Estimates from a network trained on simulations for known or invented materials (not simulated directly):

non-crystalline Al₂O₃-La₂O₃-SiO₂-Ta₂O₅ (molar ratio 30.9:19.5:37.4:12.2) by an ML model of a learned potential → density 4.60 g/cm³
non-crystalline Ga₂O₃-Y₂O₃-Al₂O₃ (15 mol% Y₂O₃ and 14 mol% Al₂O₃, balance Ga₂O₃) by an ML model of a learned potential → density 4.27 g/cm³
amorphous Ga65Ta28Mg7 oxide by an ML model of a learned potential → density 5.26 g/cm³
non-crystalline Y₂O₃-MgO-TiO₂-SiO₂ (molar ratio 33.3:36:26.7:4) by an ML model of a learned potential → density 4.48 g/cm³
non-crystalline Sb₈₃S₁₃Si₄ by an ML model of a learned potential → density 5.53 g/cm³
amorphous Si53Ta42Ti5 oxynitride with 10% N by an ML model of a learned potential → density 4.39 g/cm³
non-crystalline Te₈₈Sb₇Ga₅ by an ML model of a learned potential → density 5.87 g/cm³
non-crystalline Se₈₁Sb₁₀Te₉ by an ML model of a learned potential → density 4.60 g/cm³